# Predictions of a model fitted to DFT for materials that may not exist

V2ZrZnO8 in P2 by ML-r2SCAN meta-GGA -> energy distance from the lowest conduction band to the next 0.1 eV
Pb4O2SBr2 in P21 by ML-r2SCAN+rVV10 -> energy distance from the lowest conduction band to the next 0.3 eV
TaCa2Li3O6 in C2/m by ML-r2SCAN meta-GGA -> energy distance from the lowest conduction band to the next 0.3 eV
IBr3 in P-1 by ML-r2SCAN+rVV10 -> energy distance from the lowest conduction band to the next 0.1 eV
Al2AgTe3I in Cm by ML-r2SCAN+rVV10 -> energy distance from the lowest conduction band to the next 0.4 eV
Bi3In8LaO16F4 in P4/mmm by ML-r2SCAN meta-GGA -> energy distance from the lowest conduction band to the next 0.8 eV
C14H13NOS in P21 by ML-r2SCAN+rVV10 -> energy distance from the lowest conduction band to the next 0.0 eV
CdMgSe2 in R3m by ML-r2SCAN+rVV10 -> energy distance from the lowest conduction band to the next 1.9 eV
AgBaTeCl in R-3m by ML-r2SCAN+rVV10 -> energy distance from the lowest conduction band to the next 0.5 eV
ScLaO3 in P-1 by ML-r2SCAN meta-GGA -> energy distance from the lowest conduction band to the next 0.2 eV
Zn2OSe in P3 by ML-r2SCAN+rVV10 -> energy distance from the lowest conduction band to the next 2.7 eV
AlTl2RbF6 in R-3m by ML-r2SCAN meta-GGA -> energy distance from the lowest conduction band to the next 0.6 eV
SiTe4O4F20 in I-4 by ML-r2SCAN+rVV10 -> energy distance from the lowest conduction band to the next 0.3 eV
ZrAgTe3Se2O14 in P1 by ML-r2SCAN meta-GGA -> energy distance from the lowest conduction band to the next 2.3 eV
C13F20O3 in P-1 by ML-r2SCAN+rVV10 -> energy distance from the lowest conduction band to the next 0.1 eV
Bi2Li2CsCl9 in P21/m by ML-r2SCAN+rVV10 -> energy distance from the lowest conduction band to the next 0.1 eV
Pt3LuY2F21 in P21/c by ML-r2SCAN meta-GGA -> energy distance from the lowest conduction band to the next 0.0 eV
ZnNiF4 in P21/c by ML-r2SCAN meta-GGA -> energy distance from the lowest conduction band to the next 0.6 eV
C8H5ClO4 in Pm by ML-r2SCAN+rVV10 -> energy distance from the lowest conduction band to the next 0.0 eV
C12H13NO5 in P21 by ML-r2SCAN+rVV10 -> energy distance from the lowest conduction band to the next 0.0 eV
C5H15NO7P2 in P-1 by ML-r2SCAN+rVV10 -> energy distance from the lowest conduction band to the next 0.6 eV
K2PbO2 in P-1 by ML-r2SCAN+rVV10 -> energy distance from the lowest conduction band to the next 0.7 eV
Fe3Al2Na7K2F24 in R-3m by ML-r2SCAN meta-GGA -> energy distance from the lowest conduction band to the next 0.1 eV
GaNaI2Br2 in C2 by ML-r2SCAN+rVV10 -> energy distance from the lowest conduction band to the next 1.0 eV